Learned estimates of DFT results for possibly hypothetical materials (not simulated directly).

formula & symmetry & system & method & remark & result \\
\hline
Rb2P3(011) with a BaPd(010) overlayer & - & - & ML-r2SCAN+rVV10 with HSE06 band edges & this method failed a lab check & electron barrier 0.31 eV \\
amorphous La40Sc38Al22 oxide & - & - & ML-r2SCAN with HSE06's shift & a learned potential made the glass; this method failed a lab check & estimated Tauc gap 5.44 eV \\
Zr2Ta3Fe & R-3m, #166 & - & ML-r2SCAN meta-GGA & - & plasma frequency 3.30 eV \\
amorphous Si38Y37B25 oxynitride with 14% N & - & - & ML-r2SCAN+rVV10 & a learned potential made the glass & Young's modulus 91 GPa \\
amorphous Al0.82Zr0.11Si0.07O1.59 & - & - & ML-r2SCAN meta-GGA & a learned potential made the glass & static dielectric constant 9.6 \\
amorphous Hf0.84Al0.08Ti0.08O1.96 & - & - & ML-r2SCAN+rVV10 & a learned potential made the glass & formation energy -3.67 eV/atom \\
Zr3Au3Bi4 & I-43d & - & ML-r2SCAN meta-GGA & - & shear modulus 34.5 GPa \\
IrO2(110)–1L SnSe2 interface & - & - & ML-r2SCAN+rVV10 with HSE06 band edges & this method failed a lab check & electron barrier 0.49 eV \\
LiCuGe(102) surface & P4/nmm, #129 & - & ML-r2SCAN meta-GGA & - & surface energy 0.70 J/m2 \\
MgAg4SnAu2(110) surface & Ama2, #40 & - & ML-r2SCAN+rVV10 & - & work function 4.48 eV \\
ZrNb2C2 & Fddd & neutral C vacancy, C-rich & ML-r2SCAN meta-GGA & - & formation energy 2.29 eV \\
In0.875Ga0.125As0.8125P0.1875/InxAl1−xP (x = 0.75) heterojunction on a (001) InP substrate & - & - & ML-HSE06 with spin–orbit coupling & this method failed a lab check & electron barrier from the first layer into the second 0.70 eV \\
AuCu3 on Ga2AsP(110) & - & - & ML-r2SCAN with HSE06 band edges & this method failed a lab check & electron barrier 1.16 eV \\
Ba2V3O8 & P-1 & (112) surface & ML-r2SCAN meta-GGA & - & ionization potential 3.83 eV \\
AuSeO3(10-2) surface & P-1, #2 & - & ML-GGA-PBEsol & - & ionization potential 6.27 eV \\
SrAl4O7(110)/YScO3(110) heterostructure & - & - & ML-r2SCAN+rVV10 with HSE06 band edges & - & valence offset (film less substrate) -0.37 eV \\
amorphous As9Ge12S52Sb27 & - & - & ML-r2SCAN+D3 & a learned potential made the glass & formation energy -0.18 eV/atom \\
B4TeC2Se & P21/c & at 300 K & ML-r2SCAN meta-GGA & - & isotopically pure lattice thermal conductivity 76 W/(m K) \\
Y5O7 & P4/mmm & - & ML-r2SCAN meta-GGA & - & formation energy -3.64 eV/atom \\
SrGaON & Pca21, #29 & - & ML-r2SCAN meta-GGA & - & static dielectric constant 13.1 \\
P63/mmc Cd(0001) on P-421m BaS3(001), fit 2 & - & - & ML-r2SCAN+rVV10 with HSE06 band edges & this method failed a lab check & electron barrier 0.45 eV \\
C9H14O4S & P-1 & (10-1) surface, from the bulk band edges & ML-r2SCAN meta-GGA & - & ionization potential 5.68 eV \\
Sr2CaWN4 & Fddd, #70 & interstitial Ca diffusion, ion charge: 2, path: the easiest & ML-r2SCAN on a learned potential's paths & - & migration barrier 0.69 eV \\
Rh5Ge4(01-12) surface & R3, #146 & - & ML-r2SCAN meta-GGA & - & adsorption energy of O by r2SCAN 0.62 eV \\